The (100) face of Tl₄V₂S₁₁ (thallium vanadium sulfide) (P1̄, #2) (from the bulk band edges) was studied in ML-r2SCAN+rVV10, where its VBM depth below vacuum equals 5.25 eV.